Machine-learning estimates, not calculations

Pm-3m LaPd3(110) on a Fm-3m Pt(111) substrate; ML-predicted r2SCAN+rVV10; separation work: 3.48 J m-2
I-42d ZnSnP2(100) on a P4/nmm BaHfN2(001) substrate; ML-predicted r2SCAN+rVV10; separation work: 1.05 J m-2
Pnma LaYO3(100) on an Ama2 Sr2SnS4(100) substrate; ML-predicted r2SCAN+rVV10; separation work: 0.88 J m-2
R-3m HgIn(10-14) on a Pnma Co2Si(100) substrate; ML-predicted r2SCAN+rVV10; separation work: 2.63 J m-2
Pnnm PtGe2(101) on an I-42d CuAlS2(110) substrate; ML-predicted r2SCAN+rVV10 (remark: this method failed a lab check: work of separation); separation work: 0.92 J m-2
Pbcn V2C(010) on R-3m KPrTe2(10-14); ML-predicted r2SCAN+rVV10 (remark: this method failed a lab check: work of separation); separation work: 1.78 J m-2
P4/mmm CuAu(001) on P21/m ZrS3(001); ML-predicted r2SCAN+rVV10 (remark: this method failed a lab check: work of separation); separation work: 1.55 J m-2
P6_3/mmc AuSn(10-10) on a Pm-3m VTc(110) substrate; ML-predicted r2SCAN+rVV10; separation work: 2.81 J m-2
Fm-3m Co2MnGa(100) on a P6_3/mmc Re(10-10) substrate; ML-predicted r2SCAN+rVV10; separation work: 5.43 J m-2
P6_3/mmc Dy(0001) on a P-3m1 PtSe2(0001) substrate; ML-predicted r2SCAN+rVV10; separation work: 2.51 J m-2
P-6m2 WC(10-10) on a Fm-3m TbN(100) substrate; ML-predicted r2SCAN+rVV10 (remark: this method failed a lab check: work of separation); separation work: 2.03 J m-2
P6_3/mmc Hf3Al3C5(0001) on a R-3m RbErO2(10-14) substrate; ML-predicted r2SCAN+rVV10 (remark: this method failed a lab check: work of separation); separation work: 1.44 J m-2
P6_3/mmc Re(0001) on an I4mm BaSrTi2O6(110) [perovskite (100)] substrate; ML-predicted r2SCAN+rVV10 (remark: this method failed a lab check: work of separation); separation work: 1.74 J m-2
Fm-3m Pd(111) on Pm-3m ThTe(110); ML-predicted r2SCAN+rVV10; separation work: 3.71 J m-2
Pm-3m TiIr3(100) on a P-43m Cu3TaS4(100) substrate; ML-predicted r2SCAN+rVV10 (remark: this method failed a lab check: work of separation); separation work: 2.09 J m-2
P4/mmm NbIr(110) on a P-3m1 Sm2O2S(0001) substrate; ML-predicted r2SCAN+rVV10 (remark: this method failed a lab check: work of separation); separation work: 2.17 J m-2
Pm-3m Ba3SnO(100) on a Fm-3m Au(100) substrate; ML-predicted r2SCAN+rVV10; separation work: 2.04 J m-2
P2/c GdTaO4(001) on R-3m NaHF2(11-20); ML-predicted r2SCAN+rVV10; separation work: 0.9 J m-2
I-42d CuGaS2(103) on a P2_1 Te2O5(001) substrate; ML-predicted r2SCAN+rVV10; separation work: 1.15 J m-2
Pm-3n V3Si(100) on a F-43m BP(110) substrate; ML-predicted r2SCAN+rVV10 (remark: this method failed a lab check: work of separation); separation work: 3.23 J m-2
R-3 CaPdF6(01-12) on a P2_1/c SrBiO3(011) substrate; ML-predicted r2SCAN+rVV10; separation work: 1.29 J m-2
Ca(111) coating on TiSi2(001) (C54 structure); ML-predicted r2SCAN+rVV10 (remark: this method has passed no lab check, and failed one on pairs that react); ideal work of separation (W_sep): 1.81 J m-2
Pm-3m MgAu(100) on a P-3m1 SrMg2Sb2(10-11) substrate; ML-predicted r2SCAN+rVV10 (remark: this method failed a lab check: work of separation); separation work: 1.14 J m-2
P6/mmm TaB2(10-11) on P21/m TiS3(001); ML-predicted r2SCAN+rVV10 (remark: this method failed a lab check: work of separation); separation work: 0.85 J m-2
Fd-3m LaMg2(111) on an I4/mcm Hf2Ge(211) substrate; ML-predicted r2SCAN+rVV10; separation work: 2.32 J m-2
P-6m2 MoP(10-11) on an Immm Ti3B4(001) substrate; ML-predicted r2SCAN+rVV10; separation work: 4.04 J m-2
P2_13 CoSi(100) on a P4/mmm PdHg(110) substrate; ML-predicted r2SCAN+rVV10; separation work: 2.4 J m-2
Ccce AuSn4(001) on a Cmcm BaZnOS(110) substrate; ML-predicted r2SCAN+rVV10 (remark: this method failed a lab check: work of separation); separation work: 0.88 J m-2
R-3m GeSb2Te4(0001) on F-43m GaSb(111)A; ML-predicted r2SCAN+rVV10; separation work: 0.44 J m-2
Pbcn Mo2C(010) on P-3m1 MgCl2(0001); ML-predicted r2SCAN+rVV10 (remark: this method failed a lab check: work of separation); separation work: 0.45 J m-2
P6/mmm NbB2(11-20) on a P6_3mc ZnO(11-20) substrate; ML-predicted r2SCAN+rVV10 (remark: this method failed a lab check: work of separation); separation work: 2.47 J m-2
I4/m Ti5Se4(100) on Ia-3d Gd3Ga5O12(110); ML-predicted r2SCAN+rVV10 (remark: this method failed a lab check: work of separation); separation work: 1.33 J m-2